RuOsSr<sub>2</sub>F<sub>12</sub> [C2/m] was studied in ML-r2SCAN+rVV10, where its electron effective mass equals 28 m_0. Within ML-r2SCAN+U+rVV10, the (110) surface of TeS2I15 [Pbcm] (from the bulk band edges) is found to have an ionisation energy of 6.08 eV. RhAgS<sub>2</sub>(10-14) surface [R-3m] (from the bulk band edges) was studied in ML-DFT (r2SCAN), where its ionisation energy equals 5.57 eV. Within ML-DFT (r2SCAN), NaAg3Sc4S8 [C2] is found to have an estimated E<sub>gap</sub> of 1.33 eV. Within ML-RPBE, Zr<sub>9</sub>Se<sub>2</sub>(010) surface [Pbam] is found to have an OH adsorption energy (RPBE) of -2.32 eV. Within ML-r2SCAN+rVV10 with HSE06 band edges, a trigonal NiTe<sub>2</sub>(0001)/trigonal SrMg<sub>2</sub>Sb<sub>2</sub>(0001) Schottky contact (remark: this method failed a lab check) is found to have a φ<sub>Bn</sub> of 1.17 eV. Within ML-DFT (r2SCAN), RhPd<sub>3</sub>Mg<sub>4</sub> [Pmm2] is found to have a bulk modulus K of 103 GPa. Sc2(CaO2)3 [C2/m] was studied in ML-DFT (r2SCAN), where its shear modulus G equals 77 GPa. Within ML-DFT (r2SCAN), Zn<sub>6</sub>MnW [P4/mmm] is found to have an E<sub>f</sub> of 0.03 eV per atom. Within ML-HSE06+D3, Cs3BiO3 [I-43m] is found to have an E<sub>f</sub> of -1.35 eV per atom. C<sub>5</sub>H<sub>12</sub>CuIP<sub>2</sub>S [P-1] was studied in ML-hybrid DFT (HSE06), where its high-frequency dielectric constant ε<sub>∞</sub> equals 3.29. Sn<sub>5</sub>IrPt(212) surface [Pnma] was studied in ML-DFT (r2SCAN), where its E<sub>surf</sub> equals 0.72 J m-2. Within ML-r2SCAN+rVV10 with HSE06 band edges, 1L HfS<sub>2</sub> on a Re(10-10) electrode (remark: this method failed a lab check) is found to have a φ<sub>Bn</sub> of 0.55 eV. Within ML-r2SCAN+rVV10, Sb<sub>3</sub>SeBr<sub>4</sub>Cl<sub>3</sub> [P3m1] is found to have an estimated E<sub>gap</sub> of 2.13 eV. Ru<sub>6</sub>Ti<sub>5</sub>Sb [Immm] was studied in ML-DFT (r2SCAN), where its bulk modulus K equals 228 GPa. Within ML-HSE06 with spin-orbit coupling where it matters, averaged at 300 K, over all directions, Sn<sub>2</sub>In<sub>10</sub>Cr<sub>10</sub>Ti<sub>3</sub>S<sub>30</sub> [P2<sub>1</sub>] is found to have a HSE06 mean hole effective mass m<sub>h</sub>* of 1.70 m_0. PdPb2 on GaAs(001) was studied in ML-r2SCAN with HSE06 band edges (remark: this method failed a lab check), where its φ<sub>Bn</sub> equals 0.78 eV. Within ML-DFT (PBEsol), AuPb<sub>2</sub>Pd<sub>2</sub>Y(20-21) surface [P6<sub>3</sub>/mmc] is found to have an E<sub>surf</sub> of 0.90 J m-2. WMn<sub>2</sub>Ti<sub>6</sub>C<sub>9</sub>(113) surface [Pmma] was studied in ML-DFT (r2SCAN), where its workfunction equals 4.03 eV. Within ML-hybrid DFT (HSE06), Ca2LaCu2GaO7 [P1] is found to have an estimated E<sub>gap</sub> of 2.75 eV. Within ML-r2SCAN and r2SCAN+rVV10, LiY3GeS7 [P63] is found to have a static ε<sub>r</sub> of 15.4. Within ML-r2SCAN+D3, amorphous Sb<sub>0.48</sub>Te<sub>0.1</sub>Se<sub>0.42</sub> (remark: a learned potential made the glass) is found to have a per-atom formation energy of -0.11 eV per atom. Within ML-r2SCAN+rVV10 with HSE06 band edges, Ca(111) on Ta2O5(100) (B-type pentoxide structure) is found to have a φ<sub>Bn</sub> of 0.46 eV. Within ML-r2SCAN+rVV10, U<sub>5</sub>Sc<sub>9</sub>La<sub>6</sub>Na<sub>15</sub>Te<sub>40</sub> [R-3m] is found to have a hole effective mass m<sub>h</sub>* of 5.6 m_0.